Machine-learning estimates, not calculations

When Pmmn Ag3Sn(001) on I41md NbP(101) is calculated with ML-predicted r²SCAN+rVV10, the ideal work of separation (W_sep) is 2.04 J/m^2.
We ran ML-predicted r²SCAN+rVV10 on R-3c Zr3O(10-11) on I-42d ZnGeP2(100) (remark: this method failed a lab check: work of separation) and found that its ideal work of separation (W_sep) is 3.27 J/m^2.
When LaMg3(110) (Fm-3m) grown on SrNb2O6(010) (P2_1/c) is calculated with ML-predicted r²SCAN+rVV10 (remark: this method failed a lab check: work of separation), the ideal work of separation (W_sep) is 1.5 J/m^2.
We ran ML-predicted r²SCAN+rVV10 on NaI(100) (Fm-3m) grown on Si2CN4(100) (Aea2) and found that its ideal work of separation (W_sep) is 0.49 J/m^2.
We ran ML-predicted r²SCAN+rVV10 on ScGe(111) (Cmcm) grown on In(001) (I4/mmm) and found that its ideal work of separation (W_sep) is 1.26 J/m^2.
We ran ML-predicted r²SCAN+rVV10 on BaAgSb(10-10) (P6_3/mmc) grown on K2S3(100) (Cmc2_1) and found that its ideal work of separation (W_sep) is 0.77 J/m^2.
We ran ML-predicted r²SCAN+rVV10 on LiRhO2(0001) (R-3m) grown on K2Se(110) (Fm-3m) and found that its ideal work of separation (W_sep) is 0.95 J/m^2.
When V3Ge(110) (Pm-3n) grown on CdTe(110) (F-43m) is calculated with ML-predicted r²SCAN+rVV10 (remark: this method failed a lab check: work of separation), the ideal work of separation (W_sep) is 2.35 J/m^2.
We ran ML-predicted r²SCAN+rVV10 on Ru(0001) (P6_3/mmc) grown on SrTiO3(100) (Pm-3m) (remark: this method failed a lab check: work of separation) and found that its ideal work of separation (W_sep) is 1.85 J/m^2.
When Li(100) (Im-3m) grown on K2UO4(001) (I4/mmm) is calculated with ML-predicted r²SCAN+rVV10 (remark: this method failed a lab check: work of separation), the ideal work of separation (W_sep) is 0.59 J/m^2.
When ZnO(11-20) (P6_3mc) grown on NiWO4(120) (P2/c) is calculated with ML-predicted r²SCAN+rVV10, the ideal work of separation (W_sep) is 1.43 J/m^2.
We ran ML-predicted r²SCAN+rVV10 on Ti4O5(100) (I4/m) grown on NbP(001) (I4_1md) and found that its ideal work of separation (W_sep) is 3.47 J/m^2.